Estimates, from a fitted model

Each compound, then its ML-estimated C11 [GPa]
Al0.8Co6.32W0.836Ti0.044: 270
Al0.25Ga0.75Se: 100
Ba0.604Eu0.387Sn0.404Hf0.606O2.97: 260
V0.5Cr0.5: 310
Co4Li3Rb4Br3O15: 73
Zn0.75Br0.25: 65
KSrF3: 90
Cu2AlBa: 110
O2PtZn: 260
Dy2C2O7: 220
LuSi2Ni2C [I4/mmm, tetragonal]: 260
Ga0.8Pb0.2: 63
AlCl5Rb2: 21
SrMgC2O6 [R-3, rhombohedral]: 190
Co1.67Ni0.33O: 230
Na6Sr3Nb2CuO12: 150